Estimated by a model fitted to DFT

P63/mmc InSe(0001) on P63/mmc InGaO3(10-10)
functional: estimated r2SCAN+rVV10
separation work: 0.31 J m-2

ScPdSb(110)/zinc orthostannate (100) [spinel (110)]
functional: estimated r2SCAN+rVV10
separation work: 2 J m-2

cesium lead chloride (100)/Bi2TeO5(100)
functional: estimated r2SCAN+rVV10
separation work: 0.38 J m-2

lead(111)/cadmium telluride (111)B
functional: estimated r2SCAN+rVV10
remark: this method failed a lab check: work of separation
separation work: 0.67 J m-2

Fd-3m NdPt2(111) on Pbcn Mo2C(010)
functional: estimated r2SCAN+rVV10
separation work: 3.88 J m-2

scandium(0001)–monazite-type lanthanum phosphate (001) interface
functional: estimated r2SCAN+rVV10
remark: this method failed a lab check: a work of adhesion's change between two substrates
ideal work of separation (W_sep): 1.46 J m-2

YbIn(110)/TaNi2(110)
functional: estimated r2SCAN+rVV10
separation work: 2.84 J m-2

hafnium diboride (10-11)/orthorhombic cesium lead bromide (010)
functional: estimated r2SCAN+rVV10
remark: this method failed a lab check: work of separation
separation work: 0.99 J m-2

cobalt monosilicide (111)/tantalum diboride (0001)
functional: estimated r2SCAN+rVV10
separation work: 5.13 J m-2

Ti6Ge5(010)/Gd2BiO2(001)
functional: estimated r2SCAN+rVV10
separation work: 2.33 J m-2

strontium pyroborate (100)/calcium chromate (110)
functional: estimated r2SCAN+rVV10
separation work: 0.65 J m-2

Zn2PN3(100)/lanthanum ferrite (110)
functional: estimated r2SCAN+rVV10
separation work: 1.54 J m-2